A fitted model's guesses for possibly hypothetical materials.

We ran ML-HSE06 with spin–orbit coupling on In0.8125Ga0.1875As0.5625P0.4375/ZnS0.375Se0.625 on GaAs0.1875P0.8125(001) (remark: this method failed a lab check) and found that its band offset CBM(ZnS<sub>0.375</sub>Se<sub>0.625</sub>) − CBM(In<sub>0.8125</sub>Ga<sub>0.1875</sub>As<sub>0.5625</sub>P<sub>0.4375</sub>) is 0.54 eV.
We ran ML-r2SCAN+rVV10 on potassium beryllium telluride (K<sub>2</sub>Be<sub>3</sub>Te<sub>4</sub>) [C222, No. 21] and found that its static dielectric constant is 8.8.
We ran ML-hybrid DFT (HSE06) on CuSb<sub>2</sub>As [P4mm, No. 99] and found that its predicted E<sub>g</sub> is 0.00 eV.
We ran ML-DFT (r2SCAN) on an Al<sub>3</sub>Ag/HfO<sub>2</sub> gate stack (remark: a learned potential made the glass; this method failed a lab check) and found that its Φ<sub>m</sub>,eff is 3.43 eV.
We ran ML-DFT (r2SCAN) on SrZnIn2SnOsO10 [R3] and found that its formation energy is -1.72 eV per atom.
We ran ML-r2SCAN+rVV10 with HSE06 band edges on Cu<sub>3</sub>Au(111) on top of LiAlO<sub>2</sub>(100) (γ-LiAlO2 structure) and found that its electron Schottky barrier is 2.71 eV.
When the intermetallic La<sub>2</sub>Pd<sub>2</sub>Al(0 1 1) surface [Immm, No. 71] is calculated with ML-DFT (r2SCAN), the E<sub>surf</sub> is 0.99 J/m^2.
We ran ML-hybrid DFT (HSE06) on BiWSbO<sub>6</sub> [Pca2<sub>1</sub>, No. 29] and found that its predicted E<sub>g</sub> is 3.23 eV.
We ran ML-hybrid DFT (HSE06) on potassium gallium phosphide (K<sub>3</sub>GaP<sub>2</sub>) [P-1, No. 2] and found that its static dielectric constant is 11.1.
We ran ML-DFT (r2SCAN) on a (2 1 0)-oriented surface of potassium rubidium yttrium hydride (K<sub>2</sub>RbYH<sub>6</sub>) [Fm-3m, No. 225] and found that its E<sub>surf</sub> is 0.31 J/m^2.
We ran ML-DFT (r2SCAN) on Pd<sub>6</sub>AsGa [P4/mmm, No. 123] and found that its predicted E<sub>g</sub> is 0.00 eV.
When the intermetallic Mg<sub>5</sub>NiAg(1 1 3) surface [P4/mmm, No. 123] is calculated with ML-DFT (r2SCAN), the E<sub>surf</sub> is 0.94 J/m^2.
We ran ML-DFT (r2SCAN) on MnPt(PO<sub>4</sub>)<sub>2</sub> [C2/m, No. 12] and found that its electron band mass is 1.86 m0.
When Rh<sub>Cu</sub> in BaCu<sub>2</sub>GeS<sub>4</sub> [P3<sub>1</sub>21, No. 152] is calculated with ML-r2SCAN with HSE06 band edges (remark: further charges may be stable), the trap level E<sub>t</sub> − E<sub>v</sub> (1+/0) is 0.80 eV.
When WMo<sub>3</sub>O<sub>4</sub>S<sub>4</sub> [P-6m2, No. 187] is calculated with ML-r2SCAN+rVV10, the electron band mass is 0.81 m0.
When Cu<sub>Zn</sub> in zinc indium oxide (ZnIn<sub>2</sub>O<sub>4</sub>) [Fd-3m, No. 227] (in the growth that favours it most) is calculated with ML-r2SCAN with HSE06 band edges (remark: further charges may be stable), the midgap formation energy is 0.80 eV.
We ran ML-hybrid DFT (HSE06) on Cd3O2Se [Cmc21] and found that its predicted E<sub>g</sub> is 0.85 eV.
We ran ML-r2SCAN+rVV10 on the Pd(100)–single-layer ZrS<sub>3</sub> interface and found that its ideal work of separation (unrelaxed) is 2.33 J/m^2.
We ran ML-r2SCAN and r2SCAN+rVV10 on Mg<sub>2</sub>GeTe<sub>2</sub>S<sub>2</sub> [P2<sub>1</sub>/m, No. 11] and found that its static dielectric constant is 12.9.
When Pt(001) on Ca-ended CaZrO3(010) (orthorhombic perovskite structure) is calculated with ML-r2SCAN+rVV10 with HSE06 band edges, the electron Schottky barrier is 2.54 eV.
We ran ML-r2SCAN+rVV10 on the hexagonal Co(10-10)/SiO<sub>2</sub>(101) (I-42d) interface, coincidence cell 3 (remark: this method failed a lab check) and found that its work per unit area to separate the interface into two free surfaces is 2.13 J/m^2.
We ran ML-r2SCAN+rVV10 on amorphous Sr81B19 oxide (remark: a learned potential made the glass) and found that its mass density ρ<sub>m</sub> is 4.26 g/cm3.
When intermetallic Sc<sub>4</sub>Rh<sub>2</sub>Ga [R-3m, No. 166] is calculated with ML-DFT (r2SCAN), the shear modulus is 32.1 GPa.
When a (1 0 2)-oriented surface of indium ytterbium tin oxide (InYbSnO<sub>5</sub>) [Pnma, No. 62] is calculated with ML-DFT (r2SCAN), the ionization potential is 6.00 eV.